the (10-1) IrLa₆Te₅ surface (C2/m, #12) was studied in an ML model of the study of adsorption in HSE06 (starting from r2SCAN's structures), where its HSE06-calculated hydrogen adsorption energy ΔE_H equals -0.79 eV.

the (001) Rh₂TiMg surface (P4/mmm, #123) was studied in ML-r2SCAN, where its adsorption energy of CO calculated with the r²SCAN functional equals -1.67 eV.

Within ML-r2SCAN, the (10-14) Al₂Ti₂C₃ surface (R-3m, #166) is found to have an energy of nitrogen adsorption with the regularized-restored SCAN (r²SCAN) functional of -1.15 eV.

Within ML-RPBE, the (010) TaRb₂CsSe₃S surface (Cmc2₁, #36) is found to have a C adsorption energy (RPBE) of 4.75 eV.

the (11-22) Hf₅Si₃N surface (P6₃/mcm, #193) was studied in an ML model of the study of adsorption in HSE06 (starting from r2SCAN's structures), where its ΔE_ads(OH) at the HSE06 level equals -2.32 eV.

the (211) NbZr₆N₈ surface (Fm-3m, #225) was studied in ML-RPBE, where its H adsorption energy (RPBE) equals -0.83 eV.

Within ML-r2SCAN, the (011) Ta₃IrO₉ surface (Imma, #74) is found to have an energy of oxygen adsorption with the regularized-restored SCAN (r²SCAN) functional of 0.81 eV.

Within an ML model of the study of adsorption in HSE06 (starting from r2SCAN+rVV10's structures), the (20-1) CuAsSe surface (C2/m, #12) is found to have a HSE06-calculated chlorine adsorption energy ΔE_Cl of -0.06 eV.

the (010) Ti₃B₃N surface (Cmcm, #63) was studied in ML-r2SCAN, where its energy of hydrogen adsorption with the regularized-restored SCAN (r²SCAN) functional equals -0.66 eV.

Within ML-r2SCAN, the (11-2) Pt₅La₇ surface (C2/m, #12) is found to have an energy of fluorine adsorption with the regularized-restored SCAN (r²SCAN) functional of -3.10 eV.

Within ML-r2SCAN, the (130) InBa₂P₂ surface (Cmc2₁, #36) is found to have an energy of hydrogen adsorption with the regularized-restored SCAN (r²SCAN) functional of -0.39 eV.

the (0001) Re₂C surface (P6₃/mmc, #194) was studied in ML-RPBE, where its Cl adsorption energy (RPBE) equals -1.33 eV.